Machine-learning estimates, not calculations

1. AlN (aluminum nitride), pair made of the Be interstitial and the N vacancy: ML-HSE06 (remark: shallow levels aren't counted) E(-/2-) - E_VBM 5.38 eV
2. rutile TiO2 (P42/mnm), Br on O's site next to Sr on Ti's site: estimated HSE06 (remark: shallow levels aren't counted) E(3+/+) - E_VBM 0.52 eV
3. HfSiO4 (hafnium silicate) (I41/amd), pair made of P substituting for Si and Fe substituting for Si: ML-predicted HSE06 (remark: shallow levels aren't counted) E(2+/+) - E_VBM 0.83 eV
4. Si (silicon), pair made of the vanadium interstitial and the vacancy: ML-estimated HSE06 (remark: shallow levels aren't counted) acceptor ionization energy (0/-) 0.76 eV
5. 2H-MoS2 (P63/mmc), F on S's site next to Se on S's site: surrogate HSE06 (remark: shallow levels aren't counted) acceptor ionization energy (0/-) 1.31 eV
6. HfZrO4 (Pc), Al on Zr's site next to B on Hf's site, an ordered alloy: estimated HSE06 (remark: shallow levels aren't counted) E(+/0) - E_VBM 0.8 eV
7. 3C-silicon carbide (F-43m), pair made of P substituting for Si and F substituting for C: surrogate HSE06 (remark: shallow levels aren't counted) E(+/0) - E_VBM 2.05 eV
8. β-gallium oxide, pair made of Mo substituting for Ga and F substituting for O: estimated HSE06 (remark: shallow levels aren't counted) E(2+/+) - E_VBM 2.58 eV
9. monoclinic HfO2 (P21/c), Be on Hf's site next to F on O's site: ML-HSE06 (remark: shallow levels aren't counted) E(+/-) - E_VBM 1.13 eV
10. CdTe (cadmium telluride), pair made of Si substituting for Te and Sc substituting for Cd: estimated HSE06 (remark: shallow levels aren't counted) E(+/-) - E_VBM 0.43 eV
11. CuAu-I ordered In0.5Ga0.5As, pair made of the Fe interstitial and Ge substituting for In, ordered alloy: estimated HSE06 (remark: shallow levels aren't counted) E(2+/+) - E_VBM 0.27 eV
12. α-quartz silica (P3221), pair made of the K interstitial and Ca substituting for Si: ML-estimated HSE06 (remark: shallow levels aren't counted) acceptor ionization energy (0/-) 2.28 eV
13. zircon (ZrSiO4), pair made of the H interstitial and Fe substituting for Si: surrogate HSE06 (remark: shallow levels aren't counted) E(-/3-) - E_VBM 5.77 eV
14. α-Al2O3 (R-3c), C on O's site next to Cd on Al's site: ML-HSE06 (remark: shallow levels aren't counted) E(3+/2+) - E_VBM 2.44 eV
15. Si2N2O (disilicon dinitride oxide) (Cmc21), pair made of the N vacancy and Te substituting for O: ML-predicted HSE06 (remark: shallow levels aren't counted) E(3+/2+) - E_VBM 0.08 eV
16. GaN (gallium nitride), pair made of Re substituting for Ga and As substituting for N: ML-estimated HSE06 (remark: shallow levels aren't counted) E(3+/2+) - E_VBM 0.62 eV